Output of a DFT surrogate for possibly hypothetical materials.

interface between ZrCu₅ and 6H-SiC(0001)
functional: ML-r²SCAN
interface energy: 1.4 J/m²

ZrRh3Si2 [C2/m], (11-1) surface
functional: ML-r²SCAN
adsorption energy of H by r2SCAN: -0.7 eV

amorphous Al53Bi19Te18Si10 oxide
functional: ML-r2SCAN+rVV10
remark: a learned potential made the glass
formation energy: -2.4 eV/atom

Al0.75Ga0.25As/Al0.9375Ga0.0625As on Al0.9375Ga0.0625As(110)
functional: ML-HSE06+SOC
remark: this method failed a lab check
electron barrier from the first layer into the second: -0.1 eV

melt-quenched amorphous SiInZrOxNy (Si:In:Zr = 64:22:14, O:N = 58:42)
functional: ML-r²SCAN
remark: a learned potential made the glass
static dielectric constant: 11

Co5Ni [Amm2]
functional: ML-GGA-PBEsol
phonon-limited resistivity at 300 K: 2.8 μΩ cm

orthorhombic Rb₂PtS₂(011) with an orthorhombic Ta₃S₂(010) overlayer
functional: ML-r2SCAN+rVV10 with HSE06 band edges
remark: this method failed a lab check
electron barrier: 2.0 eV

NiNbTaBa₃O₉ [#8], substitutional As on the O site (As(O))
functional: ML-DD-RSH-CAM
remark: further charges may be stable
transition level above valence band (0/-1): 3.1 eV